Formula; Functional; Interfacial energy per unit area (γ_int) [J/m^2]
Ru2B3 in contact with CdZnTe2(110); ML-DFT-r2SCAN; 1.28
NiSb on Si(110), with segregated Al; ML-DFT-r2SCAN; 0.51